Surrogate-model predictions

Sn (100) on a BaNbO$_3$ (110) substrate | ML-r2SCAN+rVV10 | work of separation 0.9 J/m²
P6/mmm BaAg5(11-21) on Cmcm TaB(010) | ML-r2SCAN+rVV10 | work of separation 2.8 J/m²
Nd$_2$O$_2$Se (01-11) on a RbDyS$_2$ (10-11) substrate | ML-r2SCAN+rVV10 | work of separation 0.9 J/m²
P63mc MoN(10-10) on I-4 Cu2ZnSnSe4(100) | ML-r2SCAN+rVV10 (remark: this method failed a lab check: work of separation) | work of separation 1.7 J/m²
ZrRu (100) on a VB$_2$ (10-12) substrate | ML-r2SCAN+rVV10 | work of separation 4.7 J/m²
Fm-3m Rb2PtCl6(100) with a Pm-3m YPd3(111) overlayer | ML-r2SCAN+rVV10 (remark: this method failed a lab check: work of separation) | work of separation 0.5 J/m²
P-3m1 Ta2C(10-10) on Im-3m Li(110) | ML-r2SCAN+rVV10 | work of separation 3.4 J/m²
Nb$_3$Te (100) on a hexagonal GaN (10-10) substrate | ML-r2SCAN+rVV10 (remark: this method failed a lab check: work of separation) | work of separation 2.8 J/m²
Al (110) on a MnAl (001) substrate | ML-r2SCAN+rVV10 | work of separation 3.3 J/m²
VN (100) on a BaZnOS (010) substrate | ML-r2SCAN+rVV10 (remark: this method failed a lab check: work of separation) | work of separation 0.5 J/m²
I-42d CuInS2(101) on R-3m NaErS2(0001) | ML-r2SCAN+rVV10 | work of separation 0.4 J/m²
P63mc MoN(10-10) on P63/mmc Zr3Al3C5(0001) | ML-r2SCAN+rVV10 | work of separation 3 J/m²
Ni$_2$Si (100) on a Nb$_3$Pt (100) substrate | ML-r2SCAN+rVV10 | work of separation 4.7 J/m²
HoN (100) on a hexagonal CdS (11-20) substrate | ML-r2SCAN+rVV10 | work of separation 0.8 J/m²
Ba (110) on a Nb$_2$C (01−12) (anti-CdI2 type) substrate | ML-r2SCAN+rVV10 (remark: this method has passed no lab check, and failed one on pairs that react) | work of separation 1.6 J/m²
P-6m2 ZrTe(10-10) on I4/mmm WSi2(110) | ML-r2SCAN+rVV10 | work of separation 1.2 J/m²
P-31c Ti6O(10-10) on P63mc AlN(10-10) | ML-r2SCAN+rVV10 (remark: this method failed a lab check: work of separation) | work of separation 3.1 J/m²
Cu (110) on a Rh (100) substrate | ML-r2SCAN+rVV10 | work of separation 3.9 J/m²
NbFeSb (110) on a BaCu$_2$O$_2$ (001) substrate | ML-r2SCAN+rVV10 | work of separation 1.9 J/m²
WN (10-10) on an Ir$_2$P (111) substrate | ML-r2SCAN+rVV10 | work of separation 2.1 J/m²
Ru (10-11) on a Zr$_5$Si$_3$ (10-10) substrate | ML-r2SCAN+rVV10 | work of separation 5.2 J/m²
YB$_2$ (10-10) on a TmMg (110) substrate | ML-r2SCAN+rVV10 | work of separation 3.7 J/m²
Pnma Pt2Ge3(001) on P-3m1 SrZn2P2(0001) | ML-r2SCAN+rVV10 (remark: this method failed a lab check: work of separation) | work of separation 1.1 J/m²
CoSi$_2$ (110) on a ScGe (001) substrate | ML-r2SCAN+rVV10 | work of separation 2.4 J/m²
Pnma Ca2SiO4(100) on R-3m YOF(01-12) | ML-r2SCAN+rVV10 | work of separation 0.8 J/m²
LaSn$_3$ (100) on a Pt$_3$Ge (101) substrate | ML-r2SCAN+rVV10 | work of separation 2.6 J/m²
AuSn (10-10) on a CrN (100) substrate | ML-r2SCAN+rVV10 (remark: this method failed a lab check: work of separation) | work of separation 1.1 J/m²
P (010) on a NaMgF$_3$ (010) substrate | ML-r2SCAN+rVV10 | work of separation 0.3 J/m²
In (110) on a rhombohedral LaAlO$_3$ (01-12) substrate | ML-r2SCAN+rVV10 (remark: this method failed a lab check: work of separation) | work of separation 1.2 J/m²
Fd-3m LaNi2(110) on P63/mmc Ta3AlC2(0001) | ML-r2SCAN+rVV10 | work of separation 3.9 J/m²
NdCd (100) on a LuMg (110) substrate | ML-r2SCAN+rVV10 | work of separation 2 J/m²
I41md TaAs(001) on P-421m BaSe3(001) | ML-r2SCAN+rVV10 (remark: this method failed a lab check: work of separation) | work of separation 2.4 J/m²